Estimated by a model fitted to DFT

1. orthorhombic Y$_3$Ge$_5$(001)/cubic HfRu(110) junction: ML-estimated r²SCAN+rVV10 work of separation 2.91 J/m²
2. cubic CoAl(110)/hexagonal Hf(10$\bar{1}$0) junction: ML-estimated r²SCAN+rVV10 work of separation 4.04 J/m²
3. Cd(0001) on PtSi(210) (MnP structure): ML-estimated r²SCAN+rVV10 (remark: this method has passed no lab check, and failed one on pairs that react) work of separation 1.55 J/m²
4. Pm-3m TaIr3(100) on Fm-3m ZrN(100): ML-estimated r²SCAN+rVV10 work of separation 3.62 J/m²
5. Fm-3m Cu(100) on P6222 TaGe2(0001): ML-estimated r²SCAN+rVV10 work of separation 3.25 J/m²
6. I41md NbAs(001) on Fm-3m ScS(100): ML-estimated r²SCAN+rVV10 work of separation 2.22 J/m²
7. monoclinic MoO$_2$(010)/tetragonal CuAl$_2$(211) junction: ML-estimated r²SCAN+rVV10 work of separation 1.86 J/m²
8. tetragonal TiAl$_3$(112)/orthorhombic Nb$_2$C(100) junction: ML-estimated r²SCAN+rVV10 work of separation 3.32 J/m²
9. cubic AuZn(110)/tetragonal CuInS$_2$(101) junction: ML-estimated r²SCAN+rVV10 (remark: this method failed a lab check: work of separation) work of separation 1.1 J/m²
10. Cmcm Fe3Al2Si4(010) on Fm-3m Na2Te(110): ML-estimated r²SCAN+rVV10 (remark: this method failed a lab check: work of separation) work of separation 0.99 J/m²
11. orthorhombic NbB(111)/monoclinic SrGeO$_3$(11$\bar{1}$) junction: ML-estimated r²SCAN+rVV10 (remark: this method failed a lab check: work of separation) work of separation 1.44 J/m²
12. cubic NdZn(100)/tetragonal TiAl$_3$(112) junction: ML-estimated r²SCAN+rVV10 work of separation 2.57 J/m²
13. Immm Nb3B4(001) on I4/mmm In(110): ML-estimated r²SCAN+rVV10 work of separation 2.62 J/m²
14. cubic ScAl$_3$(100)/hexagonal AgCoO$_2$(0001) junction: ML-estimated r²SCAN+rVV10 (remark: this method failed a lab check: work of separation) work of separation 2.61 J/m²
15. hexagonal Ru(10$\bar{1}$1)/cubic Ca$_3$PN(110) junction: ML-estimated r²SCAN+rVV10 (remark: this method failed a lab check: work of separation) work of separation 1.41 J/m²
16. P21/m ZrTe3(001) on Fm-3m YH2(111): ML-estimated r²SCAN+rVV10 work of separation 1.15 J/m²
17. K(110) on MgF2(100) (rutile structure): ML-estimated r²SCAN+rVV10 (remark: this method failed a lab check: a work of adhesion's change between two substrates) work of separation 0.39 J/m²
18. cubic BaNbO$_3$(100)/tetragonal Cu$_2$HgSiTe$_4$(001) junction: ML-estimated r²SCAN+rVV10 (remark: this method failed a lab check: work of separation) work of separation 1.04 J/m²
19. orthorhombic Cr$_3$C(001)/monoclinic TaAs$_2$(20$\bar{1}$) junction: ML-estimated r²SCAN+rVV10 work of separation 4.04 J/m²
20. cubic LaB$_6$(111)/orthorhombic CrB(010) junction: ML-estimated r²SCAN+rVV10 work of separation 3.24 J/m²
21. Pm-3m KZnF3(100) on I-42d AgAlS2(101): ML-estimated r²SCAN+rVV10 work of separation 1.2 J/m²
22. cubic NbRh$_3$(110)/rhombohedral AgInO$_2$(01$\bar{1}$2) junction: ML-estimated r²SCAN+rVV10 (remark: this method failed a lab check: work of separation) work of separation 2.49 J/m²
23. Pmmn TaNi3(100) on Fm-3m Ag(110): ML-estimated r²SCAN+rVV10 work of separation 2.81 J/m²
24. cubic Al(110)/trigonal TiTe$_2$(0001) junction: ML-estimated r²SCAN+rVV10 work of separation 0.69 J/m²
25. orthorhombic Cr$_3$C$_2$(101)/hexagonal Nb$_2$GaC(0001) junction: ML-estimated r²SCAN+rVV10 work of separation 5.21 J/m²
26. cubic Pd$_3$Sn(110)/cubic RhSi(110) junction: ML-estimated r²SCAN+rVV10 work of separation 3.17 J/m²
27. cubic PbTe(100)/cubic AgBr(100) junction: ML-estimated r²SCAN+rVV10 work of separation 0.5 J/m²
28. Fm-3m Cs2SnCl6(111) on Fm-3m Cs2PbCl6(111): ML-estimated r²SCAN+rVV10 work of separation 0.32 J/m²
29. hexagonal Co(0001)/TiSi$_2$(001) [Fddd] junction: ML-estimated r²SCAN+rVV10 work of separation 4.28 J/m²
30. P63/mmc Nb2AlC(0001) on P63mc PbI2(0001): ML-estimated r²SCAN+rVV10 (remark: this method failed a lab check: work of separation) work of separation 1.09 J/m²
31. cubic Pd(100)/tetragonal CrO$_2$(101) junction: ML-estimated r²SCAN+rVV10 work of separation 2.15 J/m²
32. orthorhombic ScSi(010)/hexagonal Cr$_2$AlC(10$\bar{1}$0) junction: ML-estimated r²SCAN+rVV10 work of separation 1.81 J/m²